Surrogate-model predictions for possibly hypothetical materials (not first-principles results)

With ML-r2SCAN, we obtain for BaHf2Zr2ZnSi6 in P4/mmm, #123 a plasma energy of 3.42 eV.

Calculations on Sc2Ti6Al4SiNi4 in P-4m2, #115 with ML-r2SCAN yield a B_0 of 132 GPa.

With ML-r2SCAN, we obtain for amorphous GeSiSbTe (atomic ratio Ge:Si:Sb:Te = 11:37:8:44) (remark: a learned potential made the glass) an ε(0) of 16.0.

With ML-r2SCAN, we obtain for NaCaAsO4 in Cmcm, #63 (remark: without LO-TO splitting) a maximum zone-center phonon frequency (no LO-TO splitting) of 881 cm-1.

With an ML model of a dielectric-dependent hybrid with spin–orbit coupling, we obtain for K0.5Na0.5TaO3/La0.5Y0.5Ga0.25Sc0.75O3 on Ba0.5Pb0.5TiO3(001) (remark: this method failed a lab check) a conduction-band offset (second layer minus the first layer) of 2.73 eV.

Calculations on the (11-1) surface of CZrO4 in P21/c with an ML model of the study of adsorption in HSE06 (starting from r2SCAN's structures) yield an E_ads of CO (HSE06) of -0.30 eV.

With ML-r2SCAN+rVV10 with HSE06 band edges, we obtain for PdS(101) on a CoCr2O4(110) substrate a valence-band offset (film minus the substrate) of 0.77 eV.

With ML-r2SCAN+rVV10, we obtain for CuScTe2 in I-42d, #122 an effective mass (holes) of 1.16 m_0.

Calculations on TiCrAl2 in Amm2 with ML-r2SCAN yield a predicted E_gap of 0.00 eV.

With ML-r2SCAN, we obtain for Va(Mo)[0] in TiMoN2 in Pnma, #62 (Mo-rich) an E_f of 0.87 eV.

Calculations on the CsRb2At3(01-13) surface in P-3m1, #164 with ML-r2SCAN+rVV10 yield an E_surf of 0.19 J m-2.

Calculations on Pr3Si3Cl2 in C2/m, #12 with ML-r2SCAN+rVV10 yield a shear modulus of 40.3 GPa.